Estimated by a model fitted to DFT

Re(0001)/Li$_{3}$PO$_{4}$(010) by ML-estimated r²SCAN+rVV10 (remark: this method failed a lab check: a work of adhesion's change between two substrates) -> work of separation (WoS) 0.69 J/m2
Fm-3m AgBr(100) on I-42d ZnSnAs2(110) by ML-estimated r²SCAN+rVV10 -> work of interfacial separation 0.75 J/m2
CoSi$_{2}$(111)/YSb(100) stack by ML-estimated r²SCAN+rVV10 -> work of interfacial separation 1.43 J/m2
ZrSiS(001)/LuRh$_{2}$(100) stack by ML-estimated r²SCAN+rVV10 -> work of interfacial separation 2.22 J/m2